Machine-learning estimates, not calculations

| Crystal | Space group | Case | Method | Result |
|---|---|---|---|---|
| monoclinic Ga2O3 | - | pair made of K incorporated on the Ga sublattice and Ga on the O site | ML-HSE | binding energy (positive if they attract) (between neutral defects) 5.22 eV |
| 4H-SiC | - | pair made of an interstitial K atom and a C monovacancy | ML-predicted HSE | binding energy (positive if they attract) (Fermi level at mid-gap) 0.97 eV |
| monoclinic HfO2 | - | pair made of Te incorporated on the O sublattice and Nb incorporated on the Hf sublattice | ML-predicted HSE | binding energy (positive if they attract) (Nb_Hf(+1) + Te_O(+4) → Nb_Hf–Te_O(+5)) -0.41 eV |
| rhombohedral LaAlO3 | R-3c | pair made of an interstitial N atom and Ca incorporated on the La sublattice | surrogate HSE | binding energy (positive if they attract) (Ca_La(-1) + N_i(-1) → Ca_La–N_i(-2)) 0 eV |
| α-quartz SiO2 | - | pair made of Na incorporated on the Si sublattice and Al incorporated on the Si sublattice | ML-estimated HSE | binding energy (positive if they attract) (Al_Si(-1) + Na_Si(0) → Al_Si–Na_Si(-1)) 1.19 eV |
| rutile GeO2 | - | pair made of an interstitial vanadium atom and N incorporated on the O sublattice | ML-HSE | binding energy (positive if they attract) (N_O(-1) + vanadium_i(+1) → N_O–vanadium_i(0)) 1.26 eV |
| ordered Hf0.5Zr0.5O2 | Pc | pair made of Ti incorporated on the Hf sublattice and Mg incorporated on the Zr sublattice, ordered alloy | ML-HSE | binding energy (positive if they attract) (Mg_Zr(-2) + Ti_Hf(-1) → Mg_Zr–Ti_Hf(-3)) -0.21 eV |
| alpha-Ge | - | pair made of an interstitial F atom and an interstitial Cu atom | estimated HSE | binding energy (positive if they attract) (Fermi level at the valence band's top) 0.22 eV |
| wurtzite GaN | - | pair made of Fe incorporated on the Ga sublattice and Ba incorporated on the Ga sublattice | estimated HSE | binding energy (positive if they attract) (between neutral defects) 0.44 eV |
| molybdenite (MoS2) | P63/mmc | pair made of an interstitial F atom and Si incorporated on the Mo sublattice | estimated HSE | binding energy (positive if they attract) (Si_Mo(-1) + F_i(-1) → Si_Mo–F_i(-2)) -0.11 eV |
| α-SnO | P4/nmm | Be on Sn's site next to a vacancy of O | ML-HSE | binding energy (positive if they attract) (between neutral defects) 0.84 eV |
| monoclinic ZrO2 | - | pair made of interstitial O and Ag incorporated on the Zr sublattice | ML-HSE | binding energy (positive if they attract) (Ag_Zr(-1) + O_i(+1) → Ag_Zr–O_i(0)) 1.35 eV |